Machine-learning estimates, not calculations

Ba on C's site next to Be on C's site in 3C-SiC (F-43m) was studied in surrogate hybrid DFT (HSE06) (remark: shallow levels aren't counted), where its transition level (2+/0) below Ec equals 1.36 eV.
A nearest-neighbor Cl(i)–C(N) pair in wurtzite gallium(III) nitride (P63mc) was studied in estimated hybrid DFT (HSE06), where its binding energy Eb ((C(N)-Cl(i))⁴⁺ from C(N)³⁺ + Cl(i)⁺, positive means attraction) equals 0.95 eV.